Estimated by a model fitted to DFT

ML-r2SCAN+rVV10 gives P6<sub>3</sub>/mmc Co(10-10) on an I4<sub>1</sub>/amd ThCl<sub>4</sub>(001) substrate (remark: this method failed a lab check: work of separation) a work of interfacial separation of 0.8 J m-2. ML-r2SCAN+rVV10 gives C2/c Pd5B2(100) on Pm-3m HoRh(110) a work of interfacial separation of 3.2 J m-2. ML-r2SCAN+rVV10 predicts that Pm-3m YbPd(110) on a P-3m1 HfTe<sub>2</sub>(0001) substrate has a work of interfacial separation of 1.4 J m-2. ML-r2SCAN+rVV10 predicts that the BN(0001) (layered boron nitride structure)/Sn(100) interface (remark: this method failed its lab check) has a work of separation (WoS) of 0.3 J m-2. ML-r2SCAN+rVV10 predicts that Fm-3m SrSe(100) on a P3<sub>1</sub>21 Te(10-10) substrate has a work of interfacial separation of 0.4 J m-2. ML-r2SCAN+rVV10 gives P-3m1 Ta<sub>2</sub>C(0001) on a Pnma SrH<sub>2</sub>(100) substrate (remark: this method failed a lab check: work of separation) a work of interfacial separation of 1.9 J m-2. ML-r2SCAN+rVV10 gives Fm-3m CaF<sub>2</sub>(110) on a F-43m ErAuSn(110) substrate a work of interfacial separation of 1 J m-2. ML-r2SCAN+rVV10 predicts that Pm-3m NdHg(111) on a Pm-3m HoHg(111) substrate has a work of interfacial separation of 2.6 J m-2. ML-r2SCAN+rVV10 predicts that Fm-3m ThN(100) on P63/mmc Be(0001) has a work of interfacial separation of 2.3 J m-2. ML-r2SCAN+rVV10 gives R-3m Bi(0001) on P63/mmc SrIn2P2(0001) (remark: this method failed a lab check: work of separation) a work of interfacial separation of 1.2 J m-2. ML-r2SCAN+rVV10 predicts that I4/m Zr5Te4(110) on Im-3m K(110) has a work of interfacial separation of 0.5 J m-2. ML-r2SCAN+rVV10 predicts that Cmcm VB(111) on Fm-3m Yb(111) has a work of interfacial separation of 2.6 J m-2. ML-r2SCAN+rVV10 predicts that I-42d AgGaS2(101) on Fm-3m PbS(100) has a work of interfacial separation of 0.5 J m-2. ML-r2SCAN+rVV10 gives R-3m Sb(01-15) on a P6<sub>2</sub>22 TaGe<sub>2</sub>(0001) substrate a work of interfacial separation of 1.3 J m-2. ML-r2SCAN+rVV10 gives Pa-3 PdAs<sub>2</sub>(110) on a Fm-3m Ag(100) substrate a work of interfacial separation of 1.6 J m-2. ML-r2SCAN+rVV10 gives Im-3m Cs(100) on a Fm-3m PbSe(100) substrate (remark: this method failed a lab check: work of separation) a work of interfacial separation of 0.5 J m-2. ML-r2SCAN+rVV10 predicts that P-6m2 TaN(10-10) on a Pm-3m LaCd(110) substrate has a work of interfacial separation of 2.2 J m-2. ML-r2SCAN+rVV10 predicts that R-3c LaCuO<sub>3</sub>(01-12) on an I4<sub>1</sub>/a BaWO<sub>4</sub>(001) substrate (remark: this method failed a lab check: work of separation) has a work of interfacial separation of 1.1 J m-2. ML-r2SCAN+rVV10 predicts that P4/mmm PdHg(101) on a Fm-3m Li<sub>3</sub>Sb(100) substrate (remark: this method failed a lab check: work of separation) has a work of interfacial separation of 1.1 J m-2. ML-r2SCAN+rVV10 predicts that Pm-3m ZrRu(110) on a Pnma SrCaSi(100) substrate (remark: this method failed a lab check: work of separation) has a work of interfacial separation of 1.7 J m-2. ML-r2SCAN+rVV10 gives Im-3m K(110) on an I4/mmm Sr<sub>2</sub>ZnN<sub>2</sub>(110) substrate (remark: this method failed a lab check: work of separation) a work of interfacial separation of 0.4 J m-2. ML-r2SCAN+rVV10 predicts that Fm-3m HgPo(110) on R3c BiAlO3(11-20) (remark: this method failed a lab check: work of separation) has a work of interfacial separation of 0.7 J m-2. ML-r2SCAN+rVV10 predicts that I4/mcm Mo5Ge3(110) on P4/mbm V3B2(201) has a work of interfacial separation of 4.6 J m-2. ML-r2SCAN+rVV10 predicts that P-3m1 ZrS<sub>2</sub>(0001) on an I-42m Cu<sub>2</sub>CdGeTe<sub>4</sub>(001) substrate has a work of interfacial separation of 0.4 J m-2.